Properties predicted by machine learning:

TaB2/CdS(10-10) stack by ML-DFT (r2SCAN) → interface energy 0.69 J/m²
hexagonal Fe11Ir3N4O36 (P63mc) by ML-r²SCAN+U (remark: without LO-TO splitting) → highest zone-center phonon 1217 cm-1
Ir3Ti/a-HfO2 interface by ML-DFT (r2SCAN) (remark: a learned potential made the glass; this method failed a lab check) → effective work function 4.45 eV
monoclinic K2Ce2CoO6(310) (C2/m), from the bulk band edges by ML-r²SCAN+U → ionization potential 4.34 eV
monoclinic HfS2 (P21/c), F_S defect by ML-PBE0 (remark: further charges may be stable) → transition level above valence band (+1/0) 2.14 eV
Zn2Sn2AsP3 (C2), P vacancy by ML-hybrid DFT (HSE06) (remark: further charges may be stable) → transition level above valence band (0/-1) 0.87 eV
cubic Co2MnSi(110)/monoclinic InGa3N4(010) [wurtzite (11-20)] by ML-r²SCAN+rVV10 with HSE06 band edges (remark: this method failed a lab check) → electron barrier 0.30 eV
monoclinic Hf7Tc2Mo7(110) (Pc) by ML-RPBE → adsorption energy of Cl by RPBE -2.25 eV
rhombohedral Li4Sb3NbO12 (R3), Li_i diffusion, ion charge: 1, path: the easiest by ML-HSE06 on a learned potential's paths → migration barrier 0.84 eV
Ti2AlN/GaN(10-10) stack by ML-r²SCAN with HSE06 band edges (remark: this method failed a lab check) → electron barrier 0.62 eV
CaRu4B4 (P42/n) by ML-DFT (r2SCAN) (remark: without LO-TO splitting) → highest zone-center phonon 759 cm-1
triclinic MnMo2O8 (P-1) by ML-r²SCAN+U (remark: without LO-TO splitting) → highest zone-center phonon 981 cm-1
V3Pd on amorphous HfO2 by ML-DFT (r2SCAN) (remark: a learned potential made the glass; this method failed a lab check) → effective work function 3.93 eV
Sc2ZrO5 (C2/c) by ML-DFT (r2SCAN) → formation energy -3.77 eV/atom
Pd5B2/Si(100) stack by ML-r²SCAN with HSE06 band edges (remark: this method failed a lab check) → electron barrier 0.59 eV
Cd(0001) on top of Sn-terminated CaSnO3(010) by ML-r²SCAN+rVV10 (remark: this method failed a lab check) → work of separation 0.98 J/m²
CdSn7Nb8O28 (C2) by ML-r²SCAN and HSE06 → static dielectric constant 45.9
hexagonal GaAu2In2 (P63mc) by ML-DFT (r2SCAN) → shear modulus 20.3 GPa
orthorhombic GeLuCuSe3(100) (Cmcm), from the bulk band edges by ML-DFT (r2SCAN) → ionization potential 4.99 eV
amorphous Si10Sb4Se61Te25 by an ML model of a learned potential → density 4.43 g/cm³
Fm-3m KBr(100) on R-3m PtTe(0001) by ML-r²SCAN+rVV10 (remark: this method failed a lab check) → work of separation 0.27 J/m²
body-centered tetragonal In, dilute Ti solute by ML-DFT (r2SCAN) → heat of solution from its element 0.28 eV
monoclinic C2H2N6 (P21/c), Ho_H defect by ML-r²SCAN with HSE06 band edges (remark: further charges may be stable; 4f levels left out) → transition level above valence band (+1/0) 1.75 eV
1L-MoS2/a-HfO1.71P0.19 interface by ML-r²SCAN with hybrid band edges (remark: a learned potential made the glass; this method failed a lab check) → electron barrier 2.37 eV